{"compound": "thallium molybdenum oxide Tl₂Mo₃O₁₂", "space_group": "C2/c, no. 15", "method": "ML-HSE06", "predicted band gap Eg [eV]": 3.5}
{"compound": "body-centered cubic Ta", "system": "Ga in dilute solid solution", "method": "ML-r2SCAN", "solution energy E_sol (elemental solute reference) [eV]": -0.4}
{"compound": "Sc₂Y₂Te₃As", "space_group": "P4/mmm, no. 123", "method": "ML-r2SCAN+rVV10", "E_form [eV/atom]": -1.5}
{"compound": "Mo", "space_group": "Fm3̄m, no. 225", "system": "Pt in dilute solid solution", "method": "ML-r2SCAN", "solution energy E_sol (elemental solute reference) [eV]": 0.1}
{"compound": "a-SiO₂/a-HfO₂ interface with Ba–Ta oxide interlayer (cation ratio 75:25)", "method": "ML-r2SCAN", "remark": "a learned potential made the glass; this method failed a lab check; the HfO2 is largely crystalline", "Vt shift [V]": -1.12}
{"compound": "PbTiO₃–SrGeO₃ heterointerface on a (001) YAl₀.₅Sc₀.₅O₃ substrate", "method": "an ML model of a dielectric-dependent hybrid + SOC", "remark": "this method failed a lab check", "CBO (second layer relative to the first layer) [eV]": -1.1}
{"compound": "titanium oxide Ti₃O₄", "space_group": "Pnma, no. 62", "method": "ML-r2SCAN", "E_form [eV/atom]": -3.0}
{"compound": "Rb₃BAsN", "space_group": "Cc, no. 9", "method": "ML-r2SCAN+rVV10", "effective mass of holes [mₑ]": 2.6}
{"compound": "NiSi₂ on a H-terminated diamond(111) substrate", "method": "ML-r2SCAN with HSE06 band edges", "remark": "this method failed a lab check", "Schottky barrier to the conduction band [eV]": 4.9}
{"compound": "La₂O₂Te", "space_group": "I4/mmm, no. 139", "system": "(001) surface", "method": "ML-r2SCAN+U", "ionization energy [eV]": 6.1}
{"compound": "C₁₁H₁₀N₂O₆", "space_group": "P1̄, no. 2", "method": "ML-HSE06", "ε∞": 2.9}
{"compound": "Bi(0001) in contact with Li₃PO₄(110)", "method": "ML-r2SCAN+rVV10", "remark": "this method failed a lab check", "work of separation W_sep [J/m²]": 0.2}
{"compound": "Ge₁₃S₈₇ glass", "method": "an ML model of a learned potential", "ρ [g cm⁻³]": 2.2}
{"compound": "Sr₃₁Si₇MoN₃₂", "space_group": "Cc, no. 9", "system": "(111) surface, from the bulk band edges", "method": "ML-r2SCAN", "ionization energy [eV]": 2.0}
{"compound": "thorium copper nickel phosphide Th₃Cu₄Ni₂P₆", "space_group": "P3̄m1, no. 164", "method": "ML-r2SCAN+rVV10", "bulk elastic modulus [GPa]": 136}
{"compound": "bilayer Nb₃SiTe₆", "method": "ML-r2SCAN+rVV10", "remark": "this method failed a lab check", "ideal work of separation [J/m²]": 0.36}